Surrogate-model predictions

estimated HSE run on monoclinic hafnium oxide (space group P21/c), nearest-neighbor Fe(i)–Mg(Hf) pair finished: binding energy of the complex for Mg(Hf)²⁻ + Fe(i)⁰ -> (Mg(Hf)–Fe(i))²⁻ (> 0 is attractive) = 0.58 eV
ML-estimated HSE run on 4H-silicon carbide (space group P63mc), nearest-neighbor Cl(i)–Ti(C) pair finished: binding energy of the complex for Fermi energy at the conduction band edge (> 0 is attractive) = 0.81 eV
estimated HSE run on α-alumina (space group R-3c), nearest-neighbor Cl(i)–Ca(Al) pair finished: binding energy of the complex for Ca(Al)⁻ + Cl(i)⁺ -> (Ca(Al)–Cl(i))⁰ (> 0 is attractive) = 1.05 eV
ML-predicted HSE run on C (space group Fd-3m), O on C's site next to Ru on C's site finished: binding energy of the complex for Fermi energy at the conduction band edge (> 0 is attractive) = 4.79 eV